# Properties predicted by machine learning (not simulated directly)

Compound	Symmetry	System	Functional	Remark	Result
Ni(001) deposited on Y$_2$Si$_2$O$_7$(111) (thortveitite structure)	-	-	ML-r²SCAN+rVV10	this method failed a lab check	interface separation energy 1.26 J/m^2
InAs$_{0.375}$P$_{0.625}$/In$_{0.75}$Al$_{0.125}$Ga$_{0.125}$As on GaAs$_{0.3125}$Sb$_{0.6875}$(110)	-	-	ML-HSE06+SOC	this method failed a lab check	conduction band offset (In$_{0.75}$Al$_{0.125}$Ga$_{0.125}$As relative to InAs$_{0.375}$P$_{0.625}$) -0.08 eV
tetragonal AgIn$_5$Se$_8$(001) covered by monoclinic TaSb$_2$(10$\bar{1}$)	-	-	ML-r²SCAN+rVV10 with HSE06 band edges	this method failed a lab check	electron Schottky barrier 0.24 eV
amorphous Ge$_{0.06}$As$_{0.02}$Se$_{0.92}$	-	-	an ML model of a learned potential	-	ρ 4.04 g/cc
Zn$_2$TiZrCaN$_{10}$	Cm, no. 8	-	ML-r2SCAN	-	heat of formation -0.56 eV atom⁻¹
B1 KF(100) on top of tetragonal Bi$_2$O$_2$Se(112), lattice match 2	-	-	ML-r²SCAN+rVV10 with HSE06 band edges	-	valence band offset (KF relative to Bi$_2$O$_2$Se) -3.72 eV
amorphous Si$_{0.65}$Ca$_{0.26}$Sr$_{0.09}$O$_{1.65}$	-	-	ML-r2SCAN	a learned potential made the glass	dielectric constant κ (static) 7.18
amorphous Hf oxynitride with 71% N	-	-	ML-r²SCAN with HSE06's shift	a learned potential made the glass; this method failed a lab check	predicted E$_{Tauc}$ 2.91 eV
ordered Sr$_{0.5}$Ca$_{2.5}$Mg	Immm, no. 71	-	ML-r2SCAN	-	shear modulus of elasticity 8.8 GPa
TiVRu$_2$	Fm$\bar{3}$m, no. 225	-	ML-PBEsol	-	shear modulus of elasticity 106 GPa
lanthanum nickel manganese oxide (La$_2$NiMnO$_6$)	Pmn2$_1$, no. 31	-	ML-r²SCAN+U	-	heat of formation -2.84 eV atom⁻¹
Hg$_3$Zn$_3$BeTe$_5$O$_2$ (001) surface	P$\bar{1}$, no. 2	from the bulk band edges	ML-HSE06	-	ionisation energy 5.28 eV
C$_{12}$H$_{14}$Se$_{10}$O	P$\bar{1}$, no. 2	-	ML-r²SCAN+rVV10	-	predicted band gap 1.20 eV
Er2OSe2	P21/c	-	ML-r2SCAN	-	electronic part of the relative permittivity (ε$_{el}$) 6.48
B$_4$MnO$_8$	C2/m, no. 12	boron-on-manganese antisite (B$_{\mathrm{Mn}}$)	ML-DD-RSH-CAM	further charges may be stable	(+/0) defect level above the top of the valence band 1.40 eV
Hg$_3$Sn$_3$NaK$_7$S$_{16}$	C2, no. 5	-	ML-r²SCAN+rVV10	-	electron band mass 1.16 mₑ